Surrogate-model predictions

Compound; Functional; Remark; Result
CoB (001) [Pnma]/LaZn (110) [Pm-3m] interface; ML-predicted r²SCAN+rVV10; -; work of interfacial separation 3.59 J/m^2
CuI (10-10) [P63mc]/InSe (0001) [R3m] interface; ML-predicted r²SCAN+rVV10; -; work of interfacial separation 0.17 J/m^2
PtTe (0001) [R-3m]/NbPd3 (101) [I4/mmm] interface; ML-predicted r²SCAN+rVV10; -; work of interfacial separation 2.52 J/m^2
Pnma MoGe2(001) on P42/mnm MgF2(100); ML-predicted r²SCAN+rVV10; this method failed a lab check: work of separation; work of interfacial separation 0.43 J/m^2
I41/amd TaBO4(110) on P212121 ZnO2H2(001); ML-predicted r²SCAN+rVV10; -; work of interfacial separation 1.2 J/m^2
I4/mmm ZrH2(101) on R-3 CaSnO3(01-12); ML-predicted r²SCAN+rVV10; this method failed a lab check: work of separation; work of interfacial separation 1.71 J/m^2
ThRh3 (110) [Pm-3m]/NaCl (100) [Fm-3m] interface; ML-predicted r²SCAN+rVV10; this method failed a lab check: work of separation; work of interfacial separation 0.82 J/m^2
Ca2Sn (100) [Pnma]/CaO (100) [Fm-3m] interface; ML-predicted r²SCAN+rVV10; -; work of interfacial separation 0.77 J/m^2
SrMg (100) [Pm-3m]/InBr (010) [Cmcm] interface; ML-predicted r²SCAN+rVV10; this method failed a lab check: work of separation; work of interfacial separation 1.11 J/m^2
TaN (10-10) [P-62m]/Ni3Se2 (10-11) [R32] interface; ML-predicted r²SCAN+rVV10; -; work of interfacial separation 2.42 J/m^2
Ba2ZrO4 (001) [I4/mmm]/LuVO4 (110) [I41/amd] interface; ML-predicted r²SCAN+rVV10; -; work of interfacial separation 0.58 J/m^2
Yb3Si5 (10-11) [P-62m]/MgCu2 (110) [Fd-3m] interface; ML-predicted r²SCAN+rVV10; -; work of interfacial separation 2.32 J/m^2
BaZrO3 (110) [Pm-3m]/AgLaOS (102) [P4/nmm] interface; ML-predicted r²SCAN+rVV10; -; work of interfacial separation 1.03 J/m^2
La2O3 (0001) (A-type sesquioxide structure) covered by Ni (001); ML-predicted r²SCAN+rVV10; this method failed a lab check: a work of adhesion's change between two substrates; work of separation (WoS) 1.57 J/m^2
R-3m PtCoO2(0001) on P63/mmc Zr(0001); ML-predicted r²SCAN+rVV10; -; work of interfacial separation 7.05 J/m^2
ZrRh3 (110) [Pm-3m]/CsO (011) [Immm] interface; ML-predicted r²SCAN+rVV10; this method failed a lab check: work of separation; work of interfacial separation 0.62 J/m^2
Li2SiO3 (100) (lithium metasilicate structure) covered by Al3Sc (111); ML-predicted r²SCAN+rVV10; this method failed a lab check: a work of adhesion's change between two substrates; work of separation (WoS) 0.67 J/m^2
Al (111) [Fm-3m]/TaMoN (001) [P4/nmm] interface; ML-predicted r²SCAN+rVV10; -; work of interfacial separation 1.5 J/m^2
Fm-3m NbC(100) on Fm-3m KBr(110); ML-predicted r²SCAN+rVV10; this method failed a lab check: work of separation; work of interfacial separation 0.43 J/m^2
Ag2SiS3 (10-1) [P21/c]/CdF2 (111) [Fm-3m] interface; ML-predicted r²SCAN+rVV10; -; work of interfacial separation 0.53 J/m^2
P63/mmc Nb4AlC3(0001) on P4/mbm YB4(100); ML-predicted r²SCAN+rVV10; -; work of interfacial separation 3.02 J/m^2
Ti5Si3 (0001) [P63/mcm]/Pt2Ge (10-10) [P-62m] interface; ML-predicted r²SCAN+rVV10; -; work of interfacial separation 4.43 J/m^2
Ti2O3 (11-20) [R-3c]/V2MoO8 (010) [Cmm2] interface; ML-predicted r²SCAN+rVV10; this method failed a lab check: work of separation; work of interfacial separation 2.63 J/m^2
Fm-3m Ir(110) on P-4m2 AlInAs2(100) [zincblende (110)]; ML-predicted r²SCAN+rVV10; this method failed a lab check: work of separation; work of interfacial separation 3.49 J/m^2
Ti5Te4 (110) [I4/m]/TiB2 (10-11) [P6/mmm] interface; ML-predicted r²SCAN+rVV10; -; work of interfacial separation 1.55 J/m^2
InSb (111)A [F-43m]/CaSnO3 (0001) [R-3] interface; ML-predicted r²SCAN+rVV10; -; work of interfacial separation 0.73 J/m^2
NiSi (001) [Pnma]/BaTiF6 (10-10) [R-3m] interface; ML-predicted r²SCAN+rVV10; this method failed a lab check: work of separation; work of interfacial separation 0.43 J/m^2
P63/mmc Hf(10-10) on P-6m2 NbN(10-10); ML-predicted r²SCAN+rVV10; -; work of interfacial separation 3.84 J/m^2
Pd2Si (10−11) (Fe2P structure) covered by Au (111); ML-predicted r²SCAN+rVV10; this method has passed no lab check, and failed one on pairs that react; work of separation (WoS) 2.27 J/m^2
Ni5Ge3 (110) [C2]/Ni (100) [Fm-3m] interface; ML-predicted r²SCAN+rVV10; -; work of interfacial separation 3.77 J/m^2
YH2 (111) [Fm-3m]/CdSe (10-10) [P63mc] interface; ML-predicted r²SCAN+rVV10; this method failed a lab check: work of separation; work of interfacial separation 0.94 J/m^2
SiC (110) (zinc blende structure) covered by Sb (0001); ML-predicted r²SCAN+rVV10; this method failed its lab check; work of separation (WoS) 1.18 J/m^2